All values below are estimates from a machine-learned model of what the named method would give, not calculations or measurements. Some random noise has been added.

Density functional theory with estimated HSE06 puts the binding energy (energy released when two neutral defects form a neutral pair) for the first-neighbour pair formed by one Pt atom in place of a host Si atom and the Ni-on-Si substitution in SiGe, ordered as zinc blende (the real alloy is random) at about 0.3 eV.
Based on estimated HSE06, the neutral-interstitial binding energy for one Nb atom in an interstitial position bound to a monovacancy with four Be substituted in its first shell in Si is estimated at 2.39 eV.
For interstitial Hf as a nearest neighbour of Br on the Ge sublattice in Ge (Fd-3m), estimated HSE06 gives the binding energy (neutral pair relative to its separate neutral parts, positive if bound) as about 2.1 eV.
We report the estimated HSE06 interstitial trapping energy (energy before capture minus energy after, neutral charge states throughout) for the defect in germanium made by adding Hf at an interstitial site to the vacancy-dopant cluster C3V as 6.5 eV.
Entry for Mg on the Ge sublattice in the first coordination shell of the Zn_Si substitutional defect in SiGe (F-43m) (remark: all defects neutral): estimated HSE06 pair binding energy = 1.5 eV.
Within the estimated HSE06 approximation, the total complex binding energy (summed formation energies of the neutral constituents minus that of the neutral cluster) for a monovacancy with one Sn and two S substituted in its first shell in Ge takes the value 4.48 eV.
The estimated HSE06 prediction for the pair stabilization energy (energy saved by combining two neutral defects into a neutral complex) of the Mn interstitial immediately neighbouring the Hf_i defect in Ge is 1.86 eV.
Next is the nearest-neighbour configuration of the B-on-Ge substitution and the Ag-on-Si substitution in SiGe, ordered as zinc blende (the real alloy is random), where estimated HSE06 puts the pair binding energy (neutral charge states, negative if unbound) at 0.6 eV.
For the total binding energy (energy released on assembling the neutral cluster from isolated neutral defects) of a vacancy whose nearest neighbours include two C and two Mg in germanium, estimated HSE06 yields 2.2 eV.
Evaluating the binding energy for a pair of adjacent defects in Si (Fd-3m) comprising the As_Si substitutional defect and Mn substituting for Si (remark: all defects neutral) with estimated HSE06 gives about 1.8 eV.
In the estimated HSE06 description of a pair of adjacent defects in SiGe, ordered as zinc blende (the real alloy is random) comprising N at an interstitial site and a single Se atom replacing Si, the pair stabilization energy (energy saved by combining two neutral defects into a neutral complex) is 1.1 eV.
In this work, the binding energy (drop in energy from two distant neutral defects to one neutral pair) for the nearest-neighbour pair of one Co atom in place of a host Si atom and Ag on the Si sublattice in SiGe (F-43m) at the estimated HSE06 level is 0.5 eV.
Based on estimated HSE06, the total binding energy (fully separated minus clustered, neutral charge states throughout) for the vacancy-dopant cluster In2Mg2V in Ge (Fd-3m) is estimated at 4.6 eV.
This section concerns interstitial Fe attached to a vacant site bordered by four Ga in substitutional positions in germanium, whose interstitial detachment energy (cost of moving the added interstitial far from the cluster, all species neutral) in estimated HSE06 is 2.36 eV.
Checked the estimated HSE06 pair stabilization energy (energy saved by combining two neutral defects into a neutral complex) for one W atom in place of a host Si atom directly beside the Ni interstitial in silicon and got about 2.6 eV.
Within estimated HSE06, the binding energy (energy released when two neutral defects form a neutral pair) for a pair of adjacent defects in germanium comprising one Pd atom in an interstitial position and Ca substituting for Ge comes to 1.8 eV.
